Machine-learning estimates, not calculations

compound	theory	remark	interfacial work of separation [J/m²]
CoB(210)/Nb4O5(100) interface	surrogate r2SCAN+rVV10	-	3.58
Au(100)/K3P(0001) interface	surrogate r2SCAN+rVV10	this method failed a lab check: work of separation	0.85